- Fe2ZnTe4 (space group I41/a): ML-r2SCAN meta-GGA compression modulus 33.8 GPa
- K₂Li₂Ba₄Ag₄Po₃Bi₉ (space group Cm): ML-DFT (PBEsol) compression modulus 33.8 GPa
- SrMg₂P₂ (space group P-3m1): ML-r²SCAN+rVV10 compression modulus 60 GPa
- In2Hg2Po5Mo4As8 (space group R-3m): ML-r²SCAN+rVV10 compression modulus 42.9 GPa
- CuIn₃PN₅ (space group I-42m): ML-r²SCAN+rVV10 compression modulus 170 GPa
- Ba₂YInSe₅ (space group P2₁): ML-r²SCAN+rVV10 compression modulus 38.8 GPa
- Ca₂YCu (space group R3m): ML-r2SCAN meta-GGA compression modulus 25.7 GPa
- YScAl3Ge2 (space group Cm): ML-r2SCAN meta-GGA compression modulus 87 GPa
- K₂Si₂Te₂Au₇ (space group Pmm2): ML-r2SCAN meta-GGA compression modulus 51.4 GPa
- Si6Ni3Ge2Pt (space group P42/mmc): ML-r2SCAN meta-GGA compression modulus 151 GPa
- ZnScBiS4 (space group Imma): ML-r2SCAN meta-GGA compression modulus 72 GPa
- Mn₂HfSi (space group Fm-3m): ML-r2SCAN meta-GGA compression modulus 136 GPa
- K₂NiZrSe₄ (space group Fddd): ML-r2SCAN meta-GGA compression modulus 22.4 GPa
- GeSnSe3 (space group Pnma): ML-r2SCAN meta-GGA compression modulus 17.5 GPa
- AlRuO₄ (space group Pmmm): ML-r2SCAN meta-GGA compression modulus 236 GPa
- Ti₂VAl (space group Fm-3m): ML-r2SCAN meta-GGA compression modulus 118 GPa
- CaY₂Pd₃ (space group P4/mmm): ML-r2SCAN meta-GGA compression modulus 79 GPa
- Pd₃Au₅ (space group Cmmm): ML-r2SCAN meta-GGA compression modulus 167 GPa
- CuV₂S₄ (space group C2/m): ML-r2SCAN meta-GGA compression modulus 78 GPa
- SrUF₆ (space group P31m): ML-r²SCAN+U compression modulus 79 GPa
- Zr4AlSi7 (space group Imm2): ML-r2SCAN meta-GGA compression modulus 130 GPa
- Ti₈Ag (space group R3): ML-r2SCAN meta-GGA compression modulus 110 GPa
- LiZn₂ICu₂O₈ (space group P4₃2₁2): ML-r²SCAN+U compression modulus 131 GPa
- BiGa7Rh8F48 (space group R-3): ML-r²SCAN+D4 compression modulus 42.7 GPa